Machine-learning estimates, not calculations

beta-Ga2O3, Li on Ga's site next to interstitial F by ML-predicted HSE06 (remark: shallow levels aren't counted) -> energy of the 0/-1 transition above the valence band top 1.49 eV
α-Al2O3, one Li atom in an interstitial position adjacent to substitutional Fe on the Al site by ML-estimated HSE06 -> binding energy (positive if they attract) (Fe_Al(+1) + Li_i(+1) → Fe_Al–Li_i(+2)) -0.29 eV
diamond cubic Si in Fd-3m, Ag on Si's site next to interstitial vanadium (V, which isn't a vacancy) by ML-estimated HSE06 hybrid DFT -> binding energy Eb (> 0 is attractive) for Ag_Si^{1-} + vanadium_i^{0} → (Ag_Si-vanadium_i)^{1-} 1.91 eV
4H-SiC in P63mc, Be_Si-Ge_C complex by estimated HSE06 -> binding energy of the complex formed via Be_Si(-2) + Ge_C(0) → Be_Si–Ge_C(-2) 0.55 eV
monoclinic HfO2 in P21/c, Ca_Hf-Na_i complex by ML-predicted HSE06 -> energy gain upon Ca_Hf(-2) + Na_i(+1) → Ca_Hf–Na_i(-1) 0.77 eV
α-GaN, 1NN complex of a single N vacancy with Re at a site normally held by Ga by ML-predicted HSE06 -> binding energy (positive if they attract) (Re_Ga(+2) + v_N(+1) → Re_Ga–v_N(+3)) -0.6 eV
monoclinic ZrO2, Ga_Zr-V_Zr pair by ML-predicted HSE06 (remark: shallow levels aren't counted) -> -1/-3 level, VBM-referenced 2.08 eV
MgO in Fm-3m, Hf on the Mg sublattice in the first coordination shell of Cl substituting for O by estimated HSE06 (remark: shallow levels aren't counted) -> transition level below conduction band (+2/+1) 1.56 eV
ZB GaAs, Sc on the Ga sublattice as a nearest neighbour of Mg on the Ga sublattice by surrogate HSE06 -> binding energy associated with Mg_Ga(-1) + Sc_Ga(0) → Mg_Ga–Sc_Ga(-1) 0 eV